At the ML-r2SCAN with hybrid band edges level, a-La₀.₈Ta₀.₂O₁.₇ on 4H-SiC (remark: a learned potential made the glass; this method failed a lab check) shows an electron tunneling barrier of 0.3 eV.
According to ML-r2SCAN, Sb3Be on amorphous Al2O3 (remark: a learned potential made the glass; this method failed a lab check) has a metal gate effective work function of 4.1 eV.